Estimates, from a fitted model

# ML-estimated bulk modulus [gigapascals]
Rb2CrCl5: 15
LiMo2O6: 65
strontium monobromide: 26
TiO0.4S1.6: 54
orthorhombic GaRhB4 [Pbam, No. 55]: 210
Fe1.55Ga0.45O3: 210
SrIr2O4: 170
Al6Se: 69